Approximate values from a learned model for materials that may not exist

At the ML-r2SCAN level, the orthorhombic potassium sulfocyanide (0 1 0) surface [Pnma] shows an E_vac − E_VBM of 5.65 eV. At the ML-r2SCAN level, the hexagonal Zn₂CdTe₃ (21-30) surface [P6₃/mcm] shows an energy of hydrogen adsorption with the regularized-restored SCAN (r²SCAN) functional of 1.32 eV.